Approximate values from a learned model for real and hypothetical materials (not calculations):

Compound & Functional & Remark & n-SBH [eV] \\
\hline
WNi4 on GaP(110) & ML-r²SCAN with HSE06 band edges & this method failed a lab check & 1.3 \\